Surrogate-model predictions

We ran ML-r²SCAN+rVV10 on a cubic SrTl(100)/hexagonal SrPd5(10-10) junction and found that its ideal work of separation (W_sep) is 2.85 J/m².
When a CsCl-type TbZn(110)/cubic PtSn2(111) junction is calculated with ML-r²SCAN+rVV10, the ideal work of separation (W_sep) is 1.83 J/m².
When an orthorhombic VB(111)/hexagonal BN(0001) junction is calculated with ML-r²SCAN+rVV10 (remark: this method failed a lab check: work of separation), the ideal work of separation (W_sep) is 0.34 J/m².
When a cubic FeCo(110)/zinc-blende AlSb(100) junction is calculated with ML-r²SCAN+rVV10 (remark: this method failed a lab check: work of separation), the ideal work of separation (W_sep) is 2.14 J/m².
When a cubic Ca(110)/monoclinic LaTaO4(100) junction is calculated with ML-r²SCAN+rVV10 (remark: this method failed a lab check: work of separation), the ideal work of separation (W_sep) is 1.47 J/m².
When Pnma NiGe(011) on P63/mmc AuSn(10-10) is calculated with ML-r²SCAN+rVV10, the ideal work of separation (W_sep) is 1.6 J/m².
When I4/mmm TaNi2(110) on I4/mmm In(110) is calculated with ML-r²SCAN+rVV10, the ideal work of separation (W_sep) is 2.56 J/m².
When a cubic ZnS(110)/rhombohedral Y6WO12(01-12) junction is calculated with ML-r²SCAN+rVV10, the ideal work of separation (W_sep) is 1.31 J/m².